Estimates, from a fitted model

Columns: ML-estimated thermal conductivity λ [W/(m K)]; ML-estimated bulk modulus [GPa]; ML-estimated volume per atom [Å³]; ML-estimated highest optical phonon frequency [cm⁻¹]
Gd₂Ge₂Se₇, 1.0 43 26.0 299
NbCoAs, 6.6 190 13.89 320
BiAsSe₄, 0.75 29 26.5 291
Cs₂Rb₄CdI₈, 0.39 10 47.8 126
Sc₀.₉₇Y₀.₀₃Cl₃ [C2/m], 2.3 17 26.5 359
SnH₄Se₂O₁₀, 2.1 30 11.70 2245
Hf₀.₉₉Zr₀.₀₁SiO₄, 12 250 10.74 1018
Tm5GaS9, 1.7 78 22.2 369
CsY₀.₉₈Er₀.₀₂F₄, 1.7 41 18.51 456
Zn₀.₇₁Hg₀.₂₉Se, 1.6 60 24.1 229
Zr₁.₁₂Sb₀.₇₉₂Ir₀.₉₈Pb₀.₁₀₈, 4.6 160 20.1 229
Zr0.42Sc0.7Ir0.98Sb0.9, 5.4 150 19.22 252
CeEuO₃, 3.5 130 15.26 506
BeAl1.982Cr0.018S4, 4.6 90 16.87 565
NaSm₀.₀₂Gd₀.₉₈W₂O₈, 2.9 110 12.83 902
B3PtO4, 14 130 10.17 1470
Zn0.8Be0.2Se, 5.0 71 21.4 483
K3AgTe2, 1.1 16 39.9 172
MgZn2P2, 3.6 72 17.80 318
Na2SnI3Cl3, 0.62 12 33.9 273
Sr4CeBi3O10 [Cm], 1.2 65 17.26 657
GeFe2Se4, 2.1 41 21.4 303
Cd₀.₂₆Hg₀.₇₄O [F4̄3m], 2.5 66 15.65 616
Mg₂Ge₀.₅₁Si₀.₄₉ [Fm3̄m], 4.0 54 21.5 280